Estimates, from a fitted model

Columns: ML-estimated volume per atom [Å³]; ML-estimated incompressibility [GPa]
monoclinic LiPr<sub>2</sub>ReO<sub>6</sub> (lithium praseodymium rhenium oxide) (space group P2<sub>1</sub>/c) is 12.3 122
VCNO2F2 is 12.7 19.7
Cl<sub>7</sub>Cu<sub>3</sub>Fe<sub>2</sub>Hg<sub>3</sub>Te<sub>3</sub> is 25 33.2
Mg2Ta2O6F is 11.3 168
AlIH<sub>3</sub>C<sub>2</sub>Cl<sub>3</sub> is 21 8.0
intermetallic EuHgMg is 28 35.7
NaSnSbHO4F is 13.4 52
hexagonal Ge<sub>2</sub>Nb<sub>3</sub>Rb<sub>3</sub>S<sub>13</sub> (space group P-62m) is 25 27.3